- monoclinic C9H6FBaO3Se (Pm, #6): ML-r2SCAN+rVV10 shifted to the HSE06 gap ν_d 16.7